Properties predicted by machine learning for possibly hypothetical materials (not simulated directly):

Formula, Functional, Remark, Result
non-crystalline Nb19.6Ga8.5La2.2Ta1.3O68.4, ML-r2SCAN+rVV10, a learned potential made the glass, Young's modulus 73 GPa
monolayer GaS on ZrSiTe, ML-r2SCAN+rVV10, -, unrelaxed work of separation 0.2 J/m²